Machine-learning estimates, not calculations

- monoclinic NbAs2(001) on top of orthorhombic ScSi(010): ML-r²SCAN+rVV10 work of separation 2.3 J/m²
- cubic LuRh2(110) on top of tetragonal Cu2ZnGeS4(110): ML-r²SCAN+rVV10 (remark: this method failed a lab check: work of separation) work of separation 2.33 J/m²
- Cu(111)–C-terminated Ti3AlC(001) interface: ML-r²SCAN+rVV10 (remark: this method has passed no lab check, and failed one on pairs that react) work of separation 2.84 J/m²
- α-Cr2O3(01-12) on top of monoclinic InTaO4(010): ML-r²SCAN+rVV10 work of separation 2.05 J/m²
- Pm-3m Ni3Si(100) on C2/m MgMoO4(110): ML-r²SCAN+rVV10 (remark: this method failed a lab check: work of separation) work of separation 0.99 J/m²
- P-3m1 Ti2O(01-11) on Pm-3m YbIn(111): ML-r²SCAN+rVV10 work of separation 2.1 J/m²
- cubic LaSn3(100) on top of cubic Xe(110): ML-r²SCAN+rVV10 (remark: this method failed a lab check: work of separation) work of separation 0.16 J/m²
- TiSi2(111) (Fddd) on top of tetragonal NbTe4(100): ML-r²SCAN+rVV10 work of separation 0.65 J/m²
- cubic LaCd(100) on top of cubic LaSe(100): ML-r²SCAN+rVV10 work of separation 1.13 J/m²
- Fm-3m RbF(100) on P-4m2 AlGaAs2(100) [zincblende (110)]: ML-r²SCAN+rVV10 work of separation 0.22 J/m²
- F-43m InP(110) on C2/c LaNbO4(010): ML-r²SCAN+rVV10 work of separation 0.42 J/m²
- hexagonal Nb2GaC(0001) on top of orthorhombic SrCaSi(001): ML-r²SCAN+rVV10 (remark: this method failed a lab check: work of separation) work of separation 2.1 J/m²
- Ca(111)–Mg-terminated KMgF3(001) interface: ML-r²SCAN+rVV10 (remark: this method failed a lab check: a work of adhesion's change between two substrates) work of separation 0.41 J/m²
- cubic Si(100) on top of sulvanite-type Cu3VSe4(100): ML-r²SCAN+rVV10 work of separation 1.06 J/m²
- cubic V3Ge(100) on top of tetragonal TaP(001): ML-r²SCAN+rVV10 work of separation 5.46 J/m²
- tetragonal Ba2CaWO6(112) on top of cubic ZnGa2O4(110): ML-r²SCAN+rVV10 work of separation 1.57 J/m²